The numbers that follow are not calculations or measurements: all are machine-learned estimates of what the specified method would give. Some random noise has been added.

ML-HSE06 predicts the defect-pair binding energy (all species neutral, positive for attraction) for the Ta_Ge substitutional defect next to the B_i defect in Ge to be 1.9 eV.
With exchange and correlation described by ML-HSE06, the neutral complex binding energy for the Co interstitial adjacent to the W_Si substitutional defect in Si is about 1.9 eV.
ML-HSE06 predicts the stepwise interstitial binding energy for the complex formed when an interstitial Ni atom joins a complex of one vacancy and two B on adjoining lattice sites in germanium (remark: all defects neutral) to be 3.0 eV.
Our ML-HSE06 estimate of the pairing energy (isolated neutral defects minus neutral pair, positive if bound) for the Pd interstitial paired with interstitial Nb at nearest-neighbour distance in silicon is about 0.9 eV.
We consider the Al2S2V cluster in silicon, for which the ML-HSE06 vacancy-dopant cluster binding energy (amount by which the neutral cluster lies below all its isolated neutral parts) is 7.6 eV.
The pair binding energy (energy of the isolated neutral defects minus that of the neutral pair) for germanium containing a single Zn interstitial and Pd on the Ge sublattice as nearest neighbours, according to ML-HSE06, is 2.5 eV.
For reference, the ML-HSE06 pair binding energy (energy of the isolated neutral defects minus that of the neutral pair) for Mg at a site normally held by Ge and one Fe atom in place of a host Ge atom on neighbouring sites in germanium is 0.63 eV.
Result for the Mg_Ge substitutional defect directly beside H substituting for Ge in SiGe, ML-HSE06 level, neutral-pair binding energy: about 1.49 eV.
With ML-HSE06, the neutral complex binding energy for the nearest-neighbour configuration of the Pd-on-Si substitution and Zr occupying one Si site in SiGe (F-43m) is 1.3 eV.
For the binding energy of a pair of adjacent defects in Ge comprising N substituting for Ge and one Ru atom in an interstitial position (remark: all defects neutral), ML-HSE06 yields 1.8 eV.
According to ML-HSE06, the incremental binding energy (separate cluster and interstitial minus the combined complex, all neutral) for S at an interstitial site added to a dopant-vacancy complex of composition PV in Ge (Fd-3m) equals about 3.6 eV.
Here the binding energy (drop in energy from two distant neutral defects to one neutral pair) for Zn at a site normally held by Ge and substitutional Y on the Ge site side by side in SiGe is given by ML-HSE06 as 0.9 eV.
Question: For an extra Cr atom between lattice sites next to the O-on-Si substitution in SiGe, what is the binding energy (cost of moving the two defects far apart, all species neutral) in ML-HSE06? Answer: about 2.29 eV.
Property: pair binding strength (energy by which the neutral pair lies below its separate neutral constituents); system: a vacant Ge site and the C_i defect on neighbouring sites in SiGe; ML-HSE06 value: 3.78 eV.
According to ML-HSE06, the defect-pair binding energy (all species neutral, positive for attraction) for one Ni atom in an interstitial position adjacent to a substitutional Sr atom in silicon equals 2.3 eV.
In the ML-HSE06 description of the complex formed when one B atom in an interstitial position joins the vacancy-dopant cluster P2V in germanium, the neutral-interstitial binding energy is 4.4 eV.
[ML-HSE06] The incremental binding energy (separate cluster and interstitial minus the combined complex, all neutral) for the complex formed when an interstitial H atom joins a dopant-vacancy complex of composition SV in germanium is 2.2 eV.
